# Neural-network predictions for known or invented materials (not first-principles results)

When the Pd9RhMg2(100) surface (P4/mmm, tetragonal) is calculated with ML-DFT-r2SCAN, the E_vac − EF is 4.6 eV.